Estimates for ideal, clean interfaces

Within surrogate r2SCAN+rVV10, a hexagonal Hf(10-10)/bcc Ta(110) junction is found to have a W_sep of 4.32 J m-2.

a L12 CuAu3(110)/bcc Mo(111) junction was studied in surrogate r2SCAN+rVV10, where its W_sep equals 4.01 J m-2.

an orthorhombic PtSi(101)/hexagonal CdS(0001)A junction was studied in surrogate r2SCAN+rVV10 (remark: this method failed a lab check: work of separation), where its W_sep equals 1.12 J m-2.

Within surrogate r2SCAN+rVV10, I4/mcm CuAl2(110) on Pm-3m NbO(100) is found to have a W_sep of 3.05 J m-2.